Predictions of a model fitted to DFT for known or invented materials (not first-principles results):

the Sc(0001)/LaOCl(001) (matlockite structure) interface was studied in ML-r2SCAN+rVV10 (remark: this method failed a lab check), where its work of separation equals 0.86 J/m².

the Rh(111)/LaPO<sub>4</sub>(001) (monazite structure) interface was studied in ML-r2SCAN+rVV10 (remark: this method failed a lab check), where its work of separation equals 0.95 J/m².

RuAl(110) on CaO(001) (rock salt structure) was studied in ML-r2SCAN+rVV10 (remark: this method failed a lab check), where its work of separation equals 1.05 J/m².

Within ML-r2SCAN+rVV10, the K(110)/Nb<sub>2</sub>O<sub>5</sub>(111) (B-type pentoxide structure) interface (remark: this method failed a lab check) is found to have a work of separation of 1.09 J/m².

the Sn(100)/Nb<sub>2</sub>C(01−12) (anti-CdI2 structure) interface was studied in ML-r2SCAN+rVV10 (remark: this method failed a lab check), where its work of separation equals 2.75 J/m².

the TiAl(101)/Ga-ended Ti<sub>2</sub>GaC(0001) (211 MAX structure) interface was studied in ML-r2SCAN+rVV10 (remark: this method failed a lab check), where its work of separation equals 3.21 J/m².

Na(110) on C(110) (diamond structure) was studied in ML-r2SCAN+rVV10 (remark: this method failed a lab check), where its work of separation equals 1.76 J/m².

Within ML-r2SCAN+rVV10, the CuPd(110)/Al-ended LiAlO<sub>2</sub>(101) (γ-LiAlO2 structure) interface (remark: this method failed a lab check) is found to have a work of separation of 1.41 J/m².

the Pt<sub>3</sub>Sn(111)/SnO<sub>2</sub>(101) (rutile structure) interface was studied in ML-r2SCAN+rVV10 (remark: this method failed a lab check), where its work of separation equals 1.70 J/m².

Within ML-r2SCAN+rVV10, the Ce(001)/YOF(0001) (rhombohedral oxyfluoride structure) interface (remark: this method failed a lab check) is found to have a work of separation of 0.61 J/m².

the CuZn(110)/LiF(110) (rock salt structure) interface was studied in ML-r2SCAN+rVV10 (remark: this method failed a lab check), where its work of separation equals 0.48 J/m².

Within ML-r2SCAN+rVV10, the TiN(001)/B-ended ScB<sub>2</sub>(0001) (aluminium diboride structure) interface (remark: this method failed a lab check) is found to have a work of separation of 3.28 J/m².

the Sc(0001)/Si-ended Ti<sub>3</sub>SiC<sub>2</sub>(0001) (312 MAX structure) interface was studied in ML-r2SCAN+rVV10 (remark: this method failed a lab check), where its work of separation equals 4.20 J/m².

the In(101)/LiF(001) (rock salt structure) interface was studied in ML-r2SCAN+rVV10 (remark: this method failed a lab check), where its work of separation equals 0.26 J/m².

the CuAu(101)/Ti-ended Ti<sub>3</sub>AlC<sub>2</sub>(0001) (312 MAX structure) interface was studied in ML-r2SCAN+rVV10 (remark: this method failed a lab check), where its work of separation equals 4.18 J/m².

Within ML-r2SCAN+rVV10, CuAu(101) on ZnAl2O4(001) (spinel structure) (remark: this method failed a lab check) is found to have a work of separation of 0.84 J/m².

the Ir(111)/B-ended Mo<sub>2</sub>B(001) (CuAl2 structure) interface was studied in ML-r2SCAN+rVV10 (remark: this method failed a lab check), where its work of separation equals 4.99 J/m².

Within ML-r2SCAN+rVV10, Os(0001) on BaO-ended BaZrO3(001) (cubic perovskite structure) (remark: this method failed a lab check) is found to have a work of separation of 0.77 J/m².

Within ML-r2SCAN+rVV10, the CuZn(110)/SrMoO<sub>3</sub>(110) (cubic perovskite structure) interface (remark: this method failed a lab check) is found to have a work of separation of 1.38 J/m².

the Pb(111)/B-ended NbB<sub>2</sub>(0001) (aluminium diboride structure) interface was studied in ML-r2SCAN+rVV10 (remark: this method failed a lab check), where its work of separation equals 1.58 J/m².

Within ML-r2SCAN+rVV10, the Cd(0001)/Sr<sub>2</sub>TiO<sub>4</sub>(001) (K2NiF4 structure) interface (remark: this method failed a lab check) is found to have a work of separation of 0.66 J/m².

Within ML-r2SCAN+rVV10, the Ga(010)/Hf-ended SrHfO<sub>3</sub>(010) (orthorhombic perovskite structure) interface (remark: this method failed a lab check) is found to have a work of separation of 0.95 J/m².

the W(110)/RuB<sub>2</sub>(210) (ruthenium diboride structure) interface was studied in ML-r2SCAN+rVV10 (remark: this method failed a lab check), where its work of separation equals 4.68 J/m².

the Cu<sub>3</sub>Au(111)/Pt<sub>2</sub>Si(101) (ThH2 structure) interface was studied in ML-r2SCAN+rVV10 (remark: this method failed a lab check), where its work of separation equals 2.67 J/m².